Estimated by a model fitted to DFT

formula & method & remark & work of separation W_sep [J/m²] \\
\hline
rhombohedral TlBiTe2(0001) covered by monoclinic YTaO4(010) & ML-estimated r2SCAN+rVV10 & - & 0.3 \\
AlB2-type YSi2(10-11) covered by hexagonal LiPd(0001) & ML-estimated r2SCAN+rVV10 & - & 2.73 \\
R-3c GaF3(01-12) on Fdd2 Au2O3(110) & ML-estimated r2SCAN+rVV10 & - & 1.2 \\
Pd(001) in contact with Ta2O5(111) & ML-estimated r2SCAN+rVV10 & this method failed a lab check: a work of adhesion's change between two substrates & 1.11 \\
orthorhombic MgB7(001) covered by orthorhombic InS(101) & ML-estimated r2SCAN+rVV10 & - & 2.08 \\
orthorhombic VB(001) covered by antiperovskite Ti3InN(111) & ML-estimated r2SCAN+rVV10 & - & 4.6 \\
monoclinic BiScO3(010) covered by cubic ZnAl2O4(110) & ML-estimated r2SCAN+rVV10 & - & 2.23 \\
Fm-3m Pt(111) on Pm-3m ScPt(110) & ML-estimated r2SCAN+rVV10 & - & 3.98 \\
AlB2-type YSi2(10-11) covered by monoclinic Ni5Ge3(110) & ML-estimated r2SCAN+rVV10 & - & 2.58 \\
I4/mmm Hf3Te2(001) on Fm-3m Al(110) & ML-estimated r2SCAN+rVV10 & - & 0.45 \\
stannite Cu2CdSnTe4(001) covered by cubic MgAu(110) & ML-estimated r2SCAN+rVV10 & this method failed a lab check: work of separation & 0.85 \\
cubic ScPt3(111) covered by hexagonal LaGa2(0001) & ML-estimated r2SCAN+rVV10 & - & 3.18 \\
P-6m2 NbN(10-11) on Pm-3m LaPd3(111) & ML-estimated r2SCAN+rVV10 & - & 2.83 \\
C2/m Ga4GeO8(20-1) on R-3 MgTiO3(0001) & ML-estimated r2SCAN+rVV10 & - & 0.7 \\
hexagonal InGaO3(0001) covered by hexagonal K3Sb(0001) & ML-estimated r2SCAN+rVV10 & - & 1.19 \\
hexagonal ZrNi3(10-10) covered by trigonal PtSe2(0001) & ML-estimated r2SCAN+rVV10 & - & 2.06 \\
tetragonal Cu2CdSiTe4(001) covered by PbFCl-type BaHCl(001) & ML-estimated r2SCAN+rVV10 & - & 0.36 \\
tetragonal Zr2Si(001) covered by cubic SrMg(100) & ML-estimated r2SCAN+rVV10 & - & 2.18 \\
orthorhombic perovskite NaMgF3(101) covered by cubic BaO(100) & ML-estimated r2SCAN+rVV10 & - & 1.55 \\
tetragonal CdZnTe2(001) [zincblende (100)] covered by tetragonal Mo2B(001) & ML-estimated r2SCAN+rVV10 & this method failed a lab check: work of separation & 2.25 \\
tetragonal MoO2(001) covered by orthorhombic Pd2B(010) & ML-estimated r2SCAN+rVV10 & - & 1.74 \\
cubic SrTl(111) covered by C15 ScNi2(100) & ML-estimated r2SCAN+rVV10 & - & 2.04 \\
P63mc MgTe(10-10) on P-3m1 Tm2O2S(01-11) & ML-estimated r2SCAN+rVV10 & - & 0.64 \\
cubic YZn(100) covered by C40 TaGe2(10-10) & ML-estimated r2SCAN+rVV10 & - & 3.06 \\